Machine-learning estimates for possibly hypothetical materials

an ML model of a dielectric-dependent hybrid with spin–orbit coupling run on PbTiO3/BiGa0.5Y0.5O3 on NdGaO3(001) (remark: this method failed a lab check) finished: CBO (BiGa0.5Y0.5O3 − PbTiO3) = 1.09 eV
an ML model of a dielectric-dependent hybrid with spin–orbit coupling run on Ba0.5Sr0.5TiO3/PbZrO3 heterostructure on a (001) LaScO3 substrate (remark: this method failed a lab check) finished: CBO (PbZrO3 − Ba0.5Sr0.5TiO3) = 0.68 eV